Estimates from a network trained on simulations for possibly hypothetical materials

We ran ML-r2SCAN+rVV10 on P-3m1 Ge2Sb2Te5(0001) on Fd-3m C(100) (remark: this method failed a lab check) and found that its ideal work of separation (W_sep) is 1.2 J/m².
When the junction between SiGe (71.875% Ge) and SiGe (75% Ge) (substrate: Ge(110)) is calculated with ML-HSE06+SOC (remark: this method failed a lab check), the conduction band offset ΔE_c (positive if lower in the first layer) is 0.0 eV.
We ran ML-r2SCAN on the (01-13) Hf3C2N surface in P-3m1, No. 164 and found that its work function is 3.2 eV.
We ran ML-r2SCAN on Ba3CaAl6Co4Bi2 in P21/m and found that its bulk modulus B_0 is 42 GPa.
We ran ML-r2SCAN on the neutral N vacancy (V_N) in TaW2N5 in C2/m, No. 12 (N-rich) and found that its E_f is 1.5 eV.
We ran ML-r2SCAN with HSE06 band edges on AuPb2 on SiGe(001) (remark: this method failed a lab check) and found that its n-SBH is 0.8 eV.
We ran ML-r2SCAN on the (112) La2ZnTi2O8 surface in P-4m2, No. 115 and found that its surface formation energy is 1.0 J/m².
We ran ML-r2SCAN+rVV10 with HSE06 band edges on N replacing S (N_S) in Zn2Al2S5 in I-4m2, No. 119 (remark: further charges may be stable) and found that its (0/-1) level relative to the valence band maximum is 0.6 eV.
We ran ML-HSE06 with spin-orbit coupling where it matters, averaged at 300 K, over all directions on CaMg2BeTe2S2 in P-1, No. 2 and found that its average effective mass of holes with the HSE06 hybrid functional is 0.6 m0.
We ran ML-r2SCAN on NbV8Mo2Ru in P3m1, No. 156 and found that its estimated band gap is 0.0 eV.
We ran ML-r2SCAN on Er3Hf2SnSbO12 in C2, No. 5 and found that its clamped-ion permittivity ε_∞ computed with the r2SCAN functional is 4.7.
We ran ML-r2SCAN+rVV10 on YIn2O3F3 in C2/c, No. 15 and found that its estimated band gap is 2.8 eV.
When amorphous Al70Si16B14 oxide is calculated with ML-r2SCAN+rVV10 (remark: a learned potential made the glass), the material density is 2.9 g/cm3.
We ran ML-r2SCAN+rVV10 on the rhombohedral Sb2Te3(0001)/tetragonal ZnSnAs2(110) interface (remark: this method failed a lab check) and found that its ideal work of separation (W_sep) is 0.3 J/m².
When Cu2Si2Bi2Se4O3 in P-1, No. 2 is calculated with ML-r2SCAN, the ΔE_f is -1.1 eV atom⁻¹.
We ran ML-r2SCANh on BaTi2O5 in Pnma, No. 62 and found that its static relative permittivity is 18.